| compound | space group | theory | result |
|---|---|---|---|
| Ta₂PtP₆ | C2/m, no. 12 | ML-r2SCAN+rVV10 | Debye temperature T_D 453 K |
| ScCoPt₃ | Pm3̄m, no. 221 | ML-DFT (r2SCAN) | bare intraband plasma frequency ħω_p 4.07 eV |
| Sc₃Te₂S₂ | C2/m, no. 12 | ML-DFT (PBEsol) | DOS at E_F 0.377 per eV per atom |
| PdCuB | P2/m, no. 10 | ML-DFT (r2SCAN) | average imaginary part of the interband relative permittivity (800–2500 nm) 23.1 |